Estimates for ideal, clean interfaces

surrogate r2SCAN+rVV10 run on tetragonal Pd4Se(001)/cubic YPt2(100) finished: work of separation = 4.36 J/m²
surrogate r2SCAN+rVV10 run on orthorhombic HfGe2(010)/cubic ThP(100) finished: work of separation = 1.74 J/m²
surrogate r2SCAN+rVV10 run on hexagonal ZrTe(10-11)/tetragonal Pa(101) finished: work of separation = 2.79 J/m²
surrogate r2SCAN+rVV10 run on orthorhombic PtGe2(101)/cubic PbTe(100) (remark: this method failed a lab check: work of separation) finished: work of separation = 1.2 J/m²
surrogate r2SCAN+rVV10 run on trigonal Ge2As2Te5(0001)/monoclinic ScNbO4(010) finished: work of separation = 0.37 J/m²
surrogate r2SCAN+rVV10 run on tetragonal Si3Ge(112) [diamond structure (110)]/monoclinic Ga2Se3(010) finished: work of separation = 1.7 J/m²
surrogate r2SCAN+rVV10 run on cubic Ir(100)/monoclinic MoO2(100) finished: work of separation = 2.24 J/m²
surrogate r2SCAN+rVV10 run on rhombohedral Fe2O3(0001)/rhombohedral InF3(0001) finished: work of separation = 1.13 J/m²
surrogate r2SCAN+rVV10 run on cubic Ti3InN(110)/W(110) (Pm-3n) finished: work of separation = 5.29 J/m²
surrogate r2SCAN+rVV10 run on hexagonal LaSeF(0001)/rhombohedral GeSb2Te4(0001) finished: work of separation = 0.33 J/m²
surrogate r2SCAN+rVV10 run on tetragonal Nb5Ge3(110)/cubic YMg(100) finished: work of separation = 2.74 J/m²
surrogate r2SCAN+rVV10 run on cubic Pt(100)/hexagonal TaB2(10-12) finished: work of separation = 5.26 J/m²
surrogate r2SCAN+rVV10 run on hexagonal Mg(0001)/tetragonal AlInAs2(100) [zincblende (110)] (remark: this method failed a lab check: work of separation) finished: work of separation = 1.04 J/m²
surrogate r2SCAN+rVV10 run on Al(001) in contact with Al-terminated Ti2AlC(0001) (remark: this method has passed no lab check, and failed one on pairs that react) finished: work of separation = 2.19 J/m²
surrogate r2SCAN+rVV10 run on C2/m Hf2Te(001) on I4/m Zr5Te4(110) finished: work of separation = 1.43 J/m²
surrogate r2SCAN+rVV10 run on tetragonal MoO2(100)/cubic BN(110) (remark: this method failed a lab check: work of separation) finished: work of separation = 0.65 J/m²